Crystal & Space group & Functional & Heat of formation [eV/atom] \\
\hline
ZnIn2SiN4 & Pna21 & ML-r2SCAN & -0.5 \\
CaK$_{2}$Te$_{4}$Th & P2/m, No. 10 & ML-r²SCAN+rVV10 & -1.6 \\